# Surrogate-model predictions for known or invented materials (not calculations)

ML-r²SCAN+rVV10 gives V(110)/SrMg2As2(0001), coincidence cell 2 (remark: this method failed a lab check) a work of separation of 1.8 J m-2.